Values estimated by a neural network for possibly hypothetical materials

ML-r2SCAN meta-GGA run on CsRbAg2Te2 (P-3m1) finished: high-frequency dielectric constant ε_∞ (r2SCAN) = 6.40
ML-r2SCAN meta-GGA run on SbOF3 (I41/a) finished: high-frequency dielectric constant ε_∞ (r2SCAN) = 2.46
ML-r2SCAN meta-GGA run on Mg4Al5Zn6Ag5Te20 (P-1) finished: high-frequency dielectric constant ε_∞ (r2SCAN) = 7.16
ML-r2SCAN meta-GGA run on BeInAlTe4 (I-4) finished: high-frequency dielectric constant ε_∞ (r2SCAN) = 7.92
ML-HSE06 hybrid DFT run on Ba₃HfO₅ (P4/nmm) finished: ε_inf = 3.69
ML-HSE06 hybrid DFT run on Bi3Ge4O10Cl5 (C2/m) finished: ε_inf = 3.58
ML-r2SCAN meta-GGA run on dibarium stannate (Imma) finished: ε_inf = 3.91
ML-r2SCAN meta-GGA run on ScGaSe₂S (Cmc2₁) finished: high-frequency dielectric constant ε_∞ (r2SCAN) = 6.73
ML-r2SCAN meta-GGA run on LiCr₂BiO₈ (C2/c) finished: ε_inf = 4.90
ML-HSE06 hybrid DFT run on FeZrTaO6 (P312) finished: ε_inf = 5.06
ML-r2SCAN meta-GGA run on lanthanum lutetium oxide (C222) finished: ε_inf = 4.22
ML-r2SCAN meta-GGA run on CaMgTe2 (R-3m) finished: high-frequency dielectric constant ε_∞ (r2SCAN) = 6.58
ML-HSE06 hybrid DFT run on CuCa4O5 (I4/mmm) finished: ε_inf = 3.84
ML-HSE06, on the structure from r2SCAN run on CaEu(OH)₂I₂ (Cm) finished: ε_inf = 3.35
ML-r2SCAN meta-GGA run on TaNb₂N₅ (C2/m) finished: ε_inf = 10.2
ML-HSE06 hybrid DFT run on KMg(CO₃)F (P6̄m2) finished: ε_inf = 2.21
ML-HSE06 hybrid DFT run on Dy(SeO₄)(OH) (P2₁/c) finished: ε_inf = 3.07
ML-r2SCAN+U and HSE06 run on SnMo₂S₂(P₂S₇)₂ (P2₁/c) finished: ε_inf = 5.11
ML-HSE06 hybrid DFT run on Cd₂TmTaO₆ (Imm2) finished: ε_inf = 4.33
ML-r2SCAN and HSE06 run on silver(I) hexafluoroantimonate (P4₂/mcm) finished: ε_inf = 2.13
ML-HSE06 hybrid DFT run on CsErP4O12 (C2/c) finished: ε_inf = 2.51
ML-HSE06 hybrid DFT run on RbPdCl₃ (Ibam) finished: ε_inf = 3.05
ML-r2SCAN meta-GGA run on SrSn₄Te₅ (I4) finished: ε_inf = 25.9
ML-r2SCAN meta-GGA run on Cs3RbHfO4 (Ima2) finished: high-frequency dielectric constant ε_∞ (r2SCAN) = 2.95
ML-r2SCAN meta-GGA run on C₇H₁₇NO₂Si (P2₁) finished: high-frequency dielectric constant ε_∞ (r2SCAN) = 2.30
ML-r2SCAN meta-GGA run on Zn₄As₆ON₁₂ (I4̄3m) finished: ε_inf = 5.03
ML-HSE06 hybrid DFT run on magnesium dioxide (I4/mmm) finished: ε_inf = 2.73
ML-HSEsol run on Mg₂CdSi₂As₄P₂ (I4̄) finished: ε_inf = 9.2
ML-r2SCAN and r2SCAN+rVV10 run on Sr₂La₂Se₅ (Cmce) finished: ε_inf = 6.70
ML-r2SCAN meta-GGA run on Ra₂Hf₃Si₃Ge₂O₁₈ (P6̄c2) finished: ε_inf = 3.20
ML-r2SCAN meta-GGA run on TlAcF4 (I41/amd) finished: ε_inf = 2.76
ML-HSE06 hybrid DFT run on Zn₃Se₂S (Cc) finished: ε_inf = 5.79